Estimated by a model fitted to DFT

crystal & theory & remark & result \\
\hline
hexagonal BeO(10$\bar{1}$0) deposited on β-TeO$_{3}$(11$\bar{2}$0) & estimated r²SCAN+rVV10 & - & work per unit area to separate the interface into two free surfaces 1.39 J/m² \\
Ru(0001)/N-terminated Ta$_{2}$N(0001) interface & estimated r²SCAN+rVV10 & this method has passed no lab check, and failed one on pairs that react & reversible work per unit area to separate the interface into two free surfaces 2.92 J/m² \\
cubic PbTe(100) deposited on cubic MgS(100) & estimated r²SCAN+rVV10 & - & work per unit area to separate the interface into two free surfaces 0.35 J/m² \\
hexagonal La(0001) deposited on hexagonal Nb$_{3}$Se$_{4}$(10$\bar{1}$0) & estimated r²SCAN+rVV10 & - & work per unit area to separate the interface into two free surfaces 1.78 J/m² \\